Estimated by a model fitted to DFT

Crystal, Symmetry, System, Method, Remark, 0/-1 level below the conduction band minimum [eV]
HfO2, Pca21, Ca on Hf's site next to In on Hf's site, ML-HSE06, shallow levels aren't counted, 5.23